Surrogate-model predictions

Formula  Theory  Remark  Work of separation [J/m2]
tetragonal CuAu(001)/InSe(0001) [P63/mmc] stack  ML-predicted r2SCAN+rVV10  this method failed a lab check: work of separation  1